Estimated by a model fitted to DFT

formula & case & method & remark & result \\
\hline
bulk 2H-WSe2 & complex of silicon at a selenium site and interstitial potassium & estimated HSE06 & shallow levels aren't counted & transition level below conduction band (0/-1) 0.76 eV \\
hexagonal GaN & complex of Sn occupying one Ga site and the P-on-Ga substitution at nearest-neighbour separation & ML-HSE06 & shallow levels aren't counted & distance of the +3/+1 level below the conduction band 0.85 eV \\
SiC & vacancy-mediated Ta_Si (V_Si partner) in charge state -1, 4H & ML-estimated HSE06 & - & activation energy for migration 4.48 eV \\
BN & Co on interstitial sites with charge +1, zinc-blende & ML-r2SCAN & - & migration barrier 1.76 eV \\